Machine-learning estimates, not calculations

estimated hybrid DFT (HSE06) predicts that a Be_Al-C_Al pair in alpha-Al₂O₃ in R-3c (remark: shallow levels aren't counted) has an E(2-/-) - E_VBM of 5.3 eV.
estimated hybrid DFT (HSE06) predicts that a P_Si-Kᵢ pair in α-quartz SiO₂ (remark: shallow levels aren't counted) has an E(0/2+) - E_VBM of 4.36 eV.
ML-hybrid DFT (HSE06) gives As on C's site next to a vacancy of Si in 4H-SiC in P63mc (remark: shallow levels aren't counted) an E(2-/-) - E_VBM of 2.49 eV.
surrogate hybrid DFT (HSE06) gives a K_Hf-Mg_Hf pair in monoclinic HfO₂ in P2₁/c (remark: shallow levels aren't counted) an E(3-/-) - E_VBM of 1.67 eV.